ML-r2SCAN+rVV10 gives amorphous In0.36Ge0.32Zn0.17Ga0.15O1.57 (remark: a learned potential made the glass) an energy of formation from the elements of -1.78 eV per atom.
ML-r2SCAN+rVV10 gives amorphous Zn33Sn27Ga21Si19 oxide (remark: a learned potential made the glass) an energy of formation from the elements of -2.01 eV per atom.
ML-r2SCAN+rVV10 gives amorphous zirconium aluminum oxynitride (Zr0.57Al0.43O0.819N0.644) (remark: a learned potential made the glass) an energy of formation from the elements of -2.55 eV per atom.
ML-r2SCAN+rVV10 predicts that amorphous boron silicon oxynitride (B0.7Si0.3O1.159N0.327) (remark: a learned potential made the glass) has an energy of formation from the elements of -2.23 eV per atom.
ML-r2SCAN+rVV10 gives amorphous Si0.81Mg0.13Bi0.06Ox (remark: a learned potential made the glass) an energy of formation from the elements of -2.88 eV per atom.
ML-r2SCAN+rVV10 gives amorphous B0.46Al0.46Si0.08O1.54 (remark: a learned potential made the glass) an energy of formation from the elements of -2.85 eV per atom.
ML-r²SCAN gives amorphous Lu77Si23 (remark: a learned potential made the glass) an energy of formation from the elements of -0.35 eV per atom.
ML-r2SCAN+rVV10 gives amorphous Al65Pd14Si11Hf10 oxide (remark: a learned potential made the glass) an energy of formation from the elements of -3.00 eV per atom.
ML-r²SCAN predicts that amorphous Co62P21Si17 (remark: a learned potential made the glass) has an energy of formation from the elements of -0.24 eV per atom.
ML-r2SCAN+rVV10 predicts that amorphous N0.35H0.24Li0.23Si0.18 (2.170 g/cc) (remark: a learned potential made the glass) has an energy of formation from the elements of -0.86 eV per atom.
ML-r2SCAN+rVV10 predicts that amorphous aluminum silicon hafnium oxynitride (Al0.59Si0.3Hf0.11O1.157N0.365) (remark: a learned potential made the glass) has an energy of formation from the elements of -2.69 eV per atom.
ML-r2SCAN+rVV10 predicts that amorphous P0.71Al0.29O2.21 (remark: a learned potential made the glass) has an energy of formation from the elements of -2.58 eV per atom.